Estimates for ideal, clean interfaces

| compound | method | remark | work of separation [J/m²] |
|---|---|---|---|
| Cu3Au(111) on Mo-terminated strontium molybdate(IV) (001) | surrogate r²SCAN+rVV10 | this method has passed no lab check, and failed one on pairs that react | 1.63 |
| copper(100) (Fm-3m)/titanium carbide (100) (Fm-3m) stack | surrogate r²SCAN+rVV10 | - | 2.44 |
| NaInS2(10-14) (R-3m)/lanthanum chromite (001) (Pnma) stack | surrogate r²SCAN+rVV10 | - | 0.78 |
| iron(110) (Im-3m)/CuAl(10-1) (C2/m) stack | surrogate r²SCAN+rVV10 | - | 3.37 |
| R-3m SrSn2As2(0001) on Fd-3m SrPd2(111) | surrogate r²SCAN+rVV10 | - | 1.29 |
| zirconium monosilicide (010) (Cmcm)/hafnium diboride (11-20) (P6/mmm) stack | surrogate r²SCAN+rVV10 | - | 3.42 |
| sodium lutetium sulfide (10-14) (R-3m)/zirconia(001) (P4_2/nmc) stack | surrogate r²SCAN+rVV10 | - | 0.8 |
| molybdenum dioxide (010) (P2_1/c)/palladium ditelluride (0001) (P-3m1) stack | surrogate r²SCAN+rVV10 | - | 0.42 |
| P-4m2 InGaP2(112) [zincblende (110)] on I-42d CuGaS2(101) | surrogate r²SCAN+rVV10 | - | 0.92 |
| AuZn(111) (Pm-3m)/Pt2B(0001) (P6_3/mmc) stack | surrogate r²SCAN+rVV10 | - | 3.13 |
| Fddd TiSi2(010) on R-3 La4Ti3O12(0001) | surrogate r²SCAN+rVV10 | this method failed a lab check: work of separation | 1.09 |
| Pt2B(0001) (P6_3/mmc)/zirconium pentatelluride (021) (Cmcm) stack | surrogate r²SCAN+rVV10 | - | 1.53 |